Estimated by a model fitted to DFT

| Crystal | Symmetry | System | Theory | Remark | Result |
|---|---|---|---|---|---|
| 2H-MoS2 | P63/mmc | complex of a single Hf atom replacing Mo and the O-on-S substitution at nearest-neighbour separation | ML-estimated HSE06 | shallow levels aren't counted | E_C − ε(0/-1) 1.23 eV |
| wurtzite AlN | P6₃mc, hexagonal | Al-site Sc adjacent to vanadium in an interstitial position | ML-HSE06 | - | complex binding energy (positive = bound) for Sc_{Al}× + vanadiumᵢ•• → (Sc_{Al}-vanadiumᵢ)•• 0.29 eV |
| zinc-blende GaAs | - | Cu in place of one Ga atom paired with a Sc_Ga substitution | ML-HSE06 | - | binding energy (positive if they attract) (Cu_Ga(0) + Sc_Ga(0) → Cu_Ga–Sc_Ga(0)) 0.05 eV |
| α-quartz SiO2 | - | single F interstitial adjacent to an interstitial Na atom | ML-HSE06 | - | charge-conserving binding energy for F_i(0) + Na_i(+1) → F_i–Na_i(+1) 0.25 eV |